Surrogate-model predictions

Pm-3m Ti3AlC(100)/Pm-3m thorium monotelluride (100) interface by ML-r2SCAN+rVV10 → work of separation 3.05 J/m2
P6_3/mmc Zr3Al3C5(0001)/P6_3/mmc Zr2InN(0001) interface by ML-r2SCAN+rVV10 → work of separation 4.2 J/m2
Fm-3m palladium(110)/Cmc2_1 dicesium trisulfide (010) interface by ML-r2SCAN+rVV10 (remark: this method failed a lab check: work of separation) → work of separation 1.23 J/m2
B-terminated ditantalum boride (001)–AgMg(110) interface by ML-r2SCAN+rVV10 (remark: this method has passed no lab check, and failed one on pairs that react) → work of separation 2.62 J/m2